Estimates, from a fitted model

For each compound: ML-estimated band gap [eV]; ML-estimated high-frequency dielectric constant; ML-estimated Young's modulus [GPa]
SnS0.76Se0.24, 1.0 14.4 49
Sr₃SnPdI₄O₁₆, 2.2 3.65 59
EuRb2GeSe4 (P3221), 2.1 4.56 29
Na2RbS4Sb, 2.8 3.86 21
Lu₀.₃Pr₀.₇VO₄, 3.4 3.97 120
CdTe0.99S0.01, 1.5 7.2 38
Al₂FeS₄, 1.9 5.9 78
B₂Mo(MnO₂)₆, 2.5 4.12 110
NiO₀.₉₂F₀.₀₈, 3.8 4.90 210
K₃Eu₂HoSi₂S₁₀, 1.9 4.66 43
Si0.03Te0.98Pb0.97S0.02, 0.35 30.3 59
Ge₂PtN₂, 1.1 11.3 200
GaCu₀.₂Ag₀.₈Se₂, 1.7 7.1 53
Cu₀.₄Zn₂.₆InS₄, 2.4 5.6 73
In₀.₁₂Ga₀.₈₈P, 2.2 9.1 130
Hg₂SnS₄, 1.9 7.2 42
Rb₂PdSe₈, 1.5 7.2 22
CuIn₀.₉₈Al₀.₀₂Se₂, 1.0 8.0 59
RbIn3S5, 2.5 5.4 43
SrCu1.96Mn0.04O2, 3.1 5.2 74
Zn₀.₈₅Cd₀.₁₅Al₂Se₂S₂, 3.6 5.1 68
CeCaSe3 (Pnma), 1.6 7.1 60
Al0.9Ga0.1As0.8Sb0.2, 1.8 8.8 100
Sr4Bi6Se12.48S0.52, 0.58 14.7 58